However they are worded, all statements below give machine-learned estimates of the named method's results, not calculations or measurements. Some random noise has been added.

The ML-r2SCAN segregation energy (best interface site versus semiconductor bulk, negative values favour pile-up) for C on the Ge sublattice at the plane of contact between W and Ge(110) (remark: an idealized interface) is -0.94 eV.
The binding energy (energy released on pairing) for neutral pair from neutral constituents for interstitial Ag next to interstitial Pd in tetragonal SrTiO3 (I4/mcm), according to ML-HSE06, is 0.5 eV.
With ML-r2SCAN, the work of adhesion (energy per area to part the interface into relaxed surfaces, leaving the impurity where the energy is lower) for the Ru(0001)/C-terminated WC(0001) (tungsten carbide structure) stack with H at a coverage of 1/3 ML between the layers (remark: not checked against measurements) is 3.8 J/m².
Evaluating the association energy (energy released on pairing) for neutral pair from neutral constituents for interstitial Ni next to interstitial S in diamond cubic Si (Fd-3m) with ML-HSE06 gives about 1.29 eV.
Going by ML-HSE06, the pairing energy for neutral defects (isolated defects minus complex) for Mg on Ga's site next to Zr on Ga's site in zinc-blende GaAs (F-43m) should be about 2.0 eV.
Our ML-HSE06 estimate of the pair dissociation energy (energy needed to split the neutral pair into isolated neutral defects) for a vacancy on the W sublattice next to Na occupying one W site in 1L WS2 is 0.59 eV.
At the ML-HSE06 level, the complex binding energy (neutral defects, positive = bound) for the zinc-chlorine pair (Zn(Al)–Cl(i)) in rhombohedral LAO is 1.0 eV.
With ML-r²SCAN+rVV10, the work of adhesion (energy per area to part the interface into relaxed surfaces, leaving the impurity where the energy is lower) for a film of Ta(110) on HfO2(-111) (baddeleyite structure) with 12.6 atoms/nm² of N at the interface (remark: this method failed a lab check: a work of adhesion's change between two substrates) is 1.33 J/m².
For the binding energy of the added interstitial of interstitial S held at a vacancy whose nearest neighbours include one Al in silicon (remark: all defects neutral), ML-HSE06 yields 5.31 eV.
The ML-HSE06 functional places the binding energy of the complex (neutral pair from neutral constituents, energy released on pairing) for the Si_Te–P_Te center in zinc-blende ZnTe at 0.2 eV.
In this work, the incremental interstitial binding energy for H at an interstitial site trapped by the dopant-decorated vacancy Mg2V in α-Ge (remark: all defects neutral) at the ML-HSE06 level is about 2.11 eV.
For the Liᵢ-Pdᵢ associate in diamond cubic Si (Fd3̄m), the ML-HSE06 binding energy (positive if they attract) (between neutral defects) is about 1.2 eV.
Entry for La2O3(0001) (A-type sesquioxide structure) covered first with 13.1 atoms/nm² of Cl and then with Rh(001) (remark: not checked against measurements): ML-r2SCAN interfacial work of separation (both surfaces relaxed, impurity retained by the one that binds it more strongly) = 1.1 J/m².
The pair binding energy (positive = bound) for neutral defects that ML-HSE06 assigns to the complex formed by Cu in an interstitial position and Bi replacing O in m-hafnium dioxide is 2.9 eV.
